Estimates, from a fitted model

For each compound: ML-estimated highest Γ-point phonon frequency [cm⁻¹]; ML-estimated coefficient of linear thermal expansion [ppm/°C]; ML-estimated enthalpy of formation [eV/atom]
C6O5I2N2 | 2400 24.4 -0.29
Yb4Ge5S2 | 280 14.3 -1.06
TlCaTeO3F | 690 18.3 -2.05
Ta6Na3N11 | 790 10.4 -1.09
Sc1.4Cr0.6O3 | 710 8.1 -3.46
KZn2Se2 (I4/mmm) | 240 24.8 -0.98
Ti2Mg0.56Cu0.44O5 | 820 8.1 -3.00
Ce4GdGe4 | 220 12.6 -0.89